This document contains no calculations or measurements, only machine-learned estimates of what each named method would give. Some random noise has been added.

Here the interstitial trapping energy (energy before capture minus energy after, neutral charge states throughout) for the Ru interstitial held at the Bi3V cluster in α-Ge is given by ML-HSE as 1.18 eV.
The binding energy (positive if they attract) (between neutral defects) for F on N's site next to interstitial S in BN (F-43m), according to ML-HSE, is 5.40 eV.
Next is the Ag(111)/ZrO2(001) (tetragonal zirconia structure) interface with S impurities at 8.5e14 cm⁻² (remark: this method failed a lab check: a work of adhesion's change between two substrates), where ML-r²SCAN+rVV10 puts the work of separation after relaxation at about 0.4 J m⁻².
According to ML-HSE, the complex binding energy for neutral defects (isolated defects minus complex) for Pt_{Ge}-Nb_{i} in zinc blende Si0.5Ge0.5 (modeled as an ordered alloy) equals about 1.67 eV.
For the Sn2SeV complex in diamond cubic elemental silicon (Fd-3m), the total binding energy (energy released on assembling the neutral cluster from isolated neutral defects) expected from ML-HSE is 4.4 eV.
Property: Eb (neutral defects, positive = bound); system: Be on Zr's site next to C on Zr's site in ZrSiO4 (I41/amd); ML-HSE value: 2.07 eV.
Result for one Co atom in an interstitial position at the buried interface of Ga (α-gallium)-covered Si(110) (remark: an idealized interface), ML-r²SCAN level, interface segregation energy: -2.6 eV.
For monolayer MoTe2 with an adsorbed Fe atom sitting right next to the W-on-Te substitution (remark: all defects neutral), ML-HSE gives the binding energy as 1.4 eV.
The value we adopt for the ML-r²SCAN work of separation after relaxation of NiAl(110) on NbN(001) (rock salt structure) with H impurities at 1.0e15 cm⁻² trapped beneath the film (remark: not checked against measurements) is 0.3 J m⁻².
We consider Pd(111) on ZrO2(210) (polar orthorhombic hafnia structure) with 12.9 F atoms per square nanometre between them (remark: not checked against measurements), for which the ML-r²SCAN interfacial work of separation (both surfaces relaxed, impurity retained by the one that binds it more strongly) is 1.03 J m⁻².
With the ML-r²SCAN functional, the best-site segregation energy for substitutional Ga on the Si site in the interfacial region of amorphous Al0.6Ti0.4O1.7/Si(100) (remark: an idealized interface; a learned potential made the glass) works out to 0.18 eV.
For substitutional In at the interface of Ge(100) with an overlayer of GdSi2 (ThSi2 type) (remark: an idealized interface), the interfacial segregation energy (energy at the preferred interface site, taking the semiconductor interior as zero) expected from ML-r²SCAN is -1.25 eV.
We consider Cl on Sb's site next to interstitial Zn in zinc-blende GaSb (F-43m), for which the ML-HSE binding energy (neutral defects, positive = bound) is 1.80 eV.
